Formula  Symmetry  System  Method  Remark  Result
In3AlP4  P-43m  Al_i migration, ion charge: 3, path: the easiest  ML-r²SCAN+rVV10 on a learned potential's paths  -  migration energy 1.57 eV
Ca2ZnNiO6  P63/mcm  -  ML-HSE06 hybrid DFT  -  estimated energy band gap 1.46 eV
Ge17Te8Se75 glass (at.%)  -  -  ML-r²SCAN with HSE06's shift  a learned potential made the glass; this method failed a lab check  estimated Tauc gap 1.49 eV
AgMnGaTe3  Cm  Mn on Ag's site, in the growth that favours it most  ML-r²SCAN+rVV10 with HSE06 band edges  further charges may be stable  formation energy with the Fermi level at midgap 0.35 eV
omega-hafnium  -  dilute Cu dopant  ML-r2SCAN meta-GGA  -  impurity solution energy relative to its pure element 0.66 eV
Sr2Pt4CuSn3(10-10)  P63/mmc  -  ML-RPBE  -  COOH adsorption energy (RPBE) -0.90 eV
Cu2NiIn  Pmmn  -  ML-r2SCAN meta-GGA  -  formation energy -0.02 eV/atom
Ca3Mo2Si2  Immm  -  ML-r2SCAN meta-GGA  -  bulk elastic modulus 60 GPa
Y5Al3B2P2Se20  C2/c  -  ML-r²SCAN+rVV10  -  CBM effective mass 1.54 mₑ
bilayer HfSTe  -  -  ML-r²SCAN+rVV10  this method failed a lab check  ideal work of separation 0.289 J m⁻²
Sc3Nb5Ni2Ru10(1 1 2)  I4/mmm  -  ML-r2SCAN meta-GGA  -  WF 3.92 eV
Li2CuGe  F-43m  (110) surface  ML-r²SCAN+rVV10  -  WF 3.99 eV
RbGaC8  Ama2  (100) surface  ML-r²SCAN+rVV10  -  WF 1.96 eV
amorphous SiO2/HfO2 interface modified by an oxide layer of 75 at.% Ti and 25 at.% Tb on a cation basis  -  -  ML-r2SCAN meta-GGA  a learned potential made the glass; this method failed a lab check; the HfO2 is largely crystalline  V_th shift -0.130 V
Sr2NbN3  Cmce  C_N defect  ML-HSE06 hybrid DFT  further charges may be stable  trap level E_t − E_v (0/+1) 0.56 eV
Zr76Al24 glass (at.%)  -  -  ML-r2SCAN meta-GGA  a learned potential made the glass; the modulus is about 15% above a fully relaxed glass's  Young's modulus of elasticity 87 GPa
Fd-3m Si (110) on top of P21 Te2O5 (001)  -  -  ML-r²SCAN+rVV10 with HSE06 band edges  -  valence-band offset (Si minus Te2O5) 2.27 eV
Fe2Pd4Pt3  C2/m  -  ML-r2SCAN meta-GGA  -  Drude plasma energy ħΩ_p 4.36 eV
AcNi2  I41/amd  -  ML-r2SCAN meta-GGA  -  bulk elastic modulus 79 GPa
Fe4Zn(1 2 1)  I4/m  -  ML-r2SCAN meta-GGA  -  WF 4.76 eV
W(110) on TaN(10−11) (ε-TaN structure)  -  -  ML-r²SCAN+rVV10  this method failed a lab check  work of separation W_sep 4.24 J m⁻²
Sb2SiO5  P21/c  -  ML-r2SCAN meta-GGA  -  effective mass (holes) 3.01 mₑ
SiO2–CaO glass (86 mol% SiO2, 14 mol% CaO)  -  -  ML-r²SCAN with HSE06's shift  a learned potential made the glass; this method failed a lab check  estimated Tauc gap 7.01 eV
KNbO3/AgTa0.5Sb0.5O3 interface on InScO3(001)  -  -  an ML model of a dielectric-dependent hybrid + SOC  this method failed a lab check  conduction-band offset (AgTa0.5Sb0.5O3 minus KNbO3) 1.00 eV